- PtSi(011)/SrZn$_2$As$_2$(10-11) interface: ML-r2SCAN+rVV10 (remark: this method failed a lab check) W$_{sep}$ 1.06 J/m^2
- Pd$_3$B(010)/Na$_3$As(0001) interface: ML-r2SCAN+rVV10 (remark: this method failed a lab check) W$_{sep}$ 1.56 J/m^2
- P3121 AlPO4(0001) on I4/mmm Na2HgO2(001), fit 2: ML-r2SCAN+rVV10 (remark: this method failed a lab check) W$_{sep}$ 1.50 J/m^2
- TiN(100)/Sb$_2$S$_3$(100) interface: ML-r2SCAN+rVV10 (remark: this method failed a lab check) W$_{sep}$ 0.67 J/m^2
- P63/mmc Co(0001) on Imm2 Cu2GeTe3(010), fit 3: ML-r2SCAN+rVV10 (remark: this method failed a lab check) W$_{sep}$ 1.67 J/m^2
- BaI$_2$(100)/triclinic HfZrO$_4$(001) [baddeleyite (001)] interface: ML-r2SCAN+rVV10 (remark: this method failed a lab check) W$_{sep}$ 0.67 J/m^2
- CeO$_2$(111)/TaSb$_2$(20-1) interface: ML-r2SCAN+rVV10 (remark: this method failed a lab check) W$_{sep}$ 0.91 J/m^2
- Al(100)/TaON(111) interface: ML-r2SCAN+rVV10 (remark: this method failed a lab check) W$_{sep}$ 1.56 J/m^2
- Pm-3m Ca3PN(110) on P-3m1 Ge2As2Te5(0001): ML-r2SCAN+rVV10 (remark: this method failed a lab check) W$_{sep}$ 0.68 J/m^2
- SrSn(010)/CaMg$_2$Sb$_2$(10-11) interface, lattice match 2: ML-r2SCAN+rVV10 (remark: this method failed a lab check) W$_{sep}$ 0.65 J/m^2
- CuTe(001)/YSF(10-10) interface: ML-r2SCAN+rVV10 (remark: this method failed a lab check) W$_{sep}$ 0.23 J/m^2
- Cu$_2$ZnGeSe$_4$(001)/ZrSiSe(001) interface: ML-r2SCAN+rVV10 (remark: this method failed a lab check) W$_{sep}$ 0.52 J/m^2
- ZnSe(110)/VIr$_3$(100) interface: ML-r2SCAN+rVV10 (remark: this method failed a lab check) W$_{sep}$ 2.60 J/m^2
- SrO$_2$(001)/Li$_3$N(10-10) interface: ML-r2SCAN+rVV10 (remark: this method failed a lab check) W$_{sep}$ 0.82 J/m^2
- Fddd TiSi2(111) on R-3m Sb2Te2Se(0001): ML-r2SCAN+rVV10 (remark: this method failed a lab check) W$_{sep}$ 0.40 J/m^2
- Pm-3m ThRh3(100) on R-3m B6O(0001): ML-r2SCAN+rVV10 (remark: this method failed a lab check) W$_{sep}$ 4.78 J/m^2
- GaP(110)/BiI$_3$(01-12) interface: ML-r2SCAN+rVV10 (remark: this method failed a lab check) W$_{sep}$ 0.40 J/m^2
- ZrC(100)/NaErS$_2$(10-14) interface: ML-r2SCAN+rVV10 (remark: this method failed a lab check) W$_{sep}$ 0.87 J/m^2
- Co$_2$Al$_9$(001)/PrB$_6$(111) interface: ML-r2SCAN+rVV10 (remark: this method failed a lab check) W$_{sep}$ 2.01 J/m^2
- ZnIn$_2$Te$_4$(100)/MgO(100) interface, lattice match 2: ML-r2SCAN+rVV10 (remark: this method failed a lab check) W$_{sep}$ 0.21 J/m^2
- Ru$_4$Si$_3$(001)/monoclinic ZrO$_2$(110) interface: ML-r2SCAN+rVV10 (remark: this method failed a lab check) W$_{sep}$ 1.70 J/m^2
- Pnma CaZrO3(010) on 4H SiC(11-20): ML-r2SCAN+rVV10 (remark: this method failed a lab check) W$_{sep}$ 3.02 J/m^2
- Cr$_2$O$_3$(0001)/SrTl(111) interface: ML-r2SCAN+rVV10 (remark: this method failed a lab check) W$_{sep}$ 2.05 J/m^2
- hexagonal BN(0001)/SrZnO$_2$(101) interface: ML-r2SCAN+rVV10 (remark: this method failed a lab check) W$_{sep}$ 0.44 J/m^2